Neural-network predictions for real and hypothetical materials (not simulated directly).

## HfSc on top of SiO2
ML-r2SCAN meta-GGA results
remark: a learned potential made the glass
unrelaxed work of separation: 3.64 J/m²

## trigonal CaO2H2(0001) on cubic InSb(111)A
ML-r²SCAN+rVV10 results
remark: this method failed a lab check
work of separation: 0.31 J/m²

## amorphous Co76Fe9Ta8B7
ML-r2SCAN meta-GGA results
remark: a learned potential made the glass
formation energy: 0.06 eV/atom

## Ba2Tb2Zr3O11 in Cmce
ML-r2SCAN meta-GGA results
mean electron mass: 0.95 electron masses

## NbW2Mo in F-43m
ML-r2SCAN meta-GGA results
shear modulus: 117 GPa

## KNiAsO4 in R-3, K and Ni on each other's sites, charge: 0
ML-r²SCAN+U results
energy to exchange two nearby atoms: 3.90 eV

## monoclinic RaAl3BO7 in C2/c, no. 15
ML-GW (G0W0@r²SCAN) results
estimated band gap: 7.42 eV

## monoclinic InAl2As3 in Cc, no. 9, vanadium at the indium position
ML-HSE06 hybrid DFT results
remark: further charges may be stable
transition level above valence band (+1/0): 0.01 eV

## hexagonal close-packed Lu(10-10)/cubic InP(110) interface
ML-r²SCAN+rVV10 with HSE06 band edges results
remark: this method failed a lab check
electron barrier: 0.34 eV

## Sr2Ni2Zr in Immm
ML-r2SCAN meta-GGA results
estimated band gap: 0.00 eV

## cubic lanthanum digermanide(211) surface in Fd-3m, no. 227
ML-r2SCAN meta-GGA results
surface energy: 0.65 J/m²

## TiCoC in P42/mmc, (103) surface
ML-r2SCAN meta-GGA results
surface energy: 2.33 J/m²

## tetragonal Mg7Be5O12 in P4/mmm, no. 123
ML-HSE06 with spin-orbit coupling where it matters, over all directions results
mean electron mass: 0.48 electron masses

## monoclinic calcium zinc oxysulfide in Cc, no. 9
ML-r2SCAN meta-GGA results
hole mass: 1.11 m_e

## LaB6 deposited on β-Ga2O3(-201)
ML-r²SCAN with HSE06 band edges results
remark: this method failed a lab check
electron barrier: -0.20 eV

## amorphous As54Se46
ML-r²SCAN+D3 results
remark: a learned potential made the glass
estimated gap without tail states: 1.58 eV